Neural-network predictions for real and hypothetical materials (not first-principles results)

Bi2PtZn2 (space group No. 166) by ML-r²SCAN => unscreened plasma energy of free electrons 6.1 eV
Mg10Si8Te7O43 (space group No. 163) by ML-r²SCAN => vibrational free energy (200 K) 76 meV/atom